Estimated by a model fitted to DFT

[surrogate r2SCAN+rVV10] K3Sb(10-10) [P6_3/mmc] on CaCrO4(110) [I4_1/amd]: ideal work of separation = 0.57 J m⁻²
[surrogate r2SCAN+rVV10] IrO2(101) [P4_2/mnm] on Te2SO7(110) [Pmn2_1] (remark: this method failed a lab check: work of separation): ideal work of separation = 1.12 J m⁻²
[surrogate r2SCAN+rVV10] PrMg(111) [Pm-3m] on CoSi2(110) [Fm-3m]: ideal work of separation = 3.14 J m⁻²
[surrogate r2SCAN+rVV10] YIr2(100) [Fd-3m] on CaMoO4(001) [I4_1/a] (remark: this method failed a lab check: work of separation): ideal work of separation = 1.89 J m⁻²